Estimates, from a fitted model

Columns: ML-estimated band gap [electron volts]; ML-estimated bulk modulus B [GPa]; ML-estimated high-frequency dielectric constant; ML-estimated Debye characteristic temperature [kelvins]
Ga0.6B0.4N 4.4 220 4.68 758
La0.96Al0.04VSe2O8 (P2_1/c, no. 14) 2.7 54 4.28 334
Hg2S 1.5 23 8.6 109
As2Au5S9Cl3 1.8 21 6.7 147
Sn0.08Ge0.92S 1.5 35 11.3 261
K2Dy2Sn2WO11 3.7 130 3.79 419
CLa2S8Sc2 2.1 63 6.7 294
CuGa0.1In0.9Te2 1.0 43 9.8 197
V0.2Ag2P0.8I3O11 2.7 36 4.11 216
VMgNaO4 3.5 80 3.28 550
InCd2AgSe4 (F-43m, no. 216) 1.1 47 6.7 174
Zn2Ag3Cl7 4.1 21 3.16 144
Ni3Se4S3 0.35 77 12.0 324
HgNa4As2 (R-3m, no. 166) 1.2 24 6.4 204
Cs2Mg0.97Zn0.03FeC6N6 4.8 45 2.92 296
Pb0.96Sn0.04Se (Fm-3m, no. 225) 0.17 52 23.8 168
MgCe2Ge2Te6O 0.9 37 9.8 184
MoDy3O7 1.8 140 4.52 420
La5V0.95Nb0.05Re3S16 0.66 71 10.2 276
Ba0.05Ca0.95Fe2As2 0.31 63 13.1 254
As4I3Li13N10 3.4 54 4.18 387
NaSn0.02Sb0.98Te2 0.59 24 15.9 165
Zn2Ge2AsP3 1.9 77 10.1 394
Cu2SrSiSe4 2.4 55 6.6 247